compound  method  remark  conduction-band offset (second layer minus the first layer) [eV]
CaSnO3/La0.5Y0.5Al0.25Sc0.75O3 heterojunction, pseudomorphic on LSAT(001)  an ML model of a dielectric-dependent hybrid + SOC  this method failed a lab check  2.0
β-(Al0.75In0.25)2O3/β-Al0.25In0.25Ga1.5O3 heterojunction, pseudomorphic on β-Al1.25In0.5Ga0.25O3(010)  an ML model of a dielectric-dependent hybrid + SOC  this method failed a lab check  -0.8